Output of a DFT surrogate for real and hypothetical materials:

With ML-r2SCAN+U, we obtain for cubic K₄U₃PuO₁₂ (Im-3m, cubic) a modulus of rigidity (G) of 66 GPa.